Output of a DFT surrogate for materials that may not exist (not first-principles results)

According to ML-r2SCAN, zinc metatitanate (R-3c) has a cohesive energy of 5.56 eV/atom.
According to ML-r2SCAN+rVV10, Cs2SnTe3 (Cmcm) has an estimated band gap with spin-orbit coupling of 0.82 eV.
According to ML-r2SCAN, Ba4CaNi3Sn8O24 (Pmc21) (for T = 300 K) has a heat capacity weighted anharmonic linewidth percent of frequency of 2.08.
At the ML-r2SCAN level, ZrTaMn (Imma) shows a magnetisation of 0.069 T.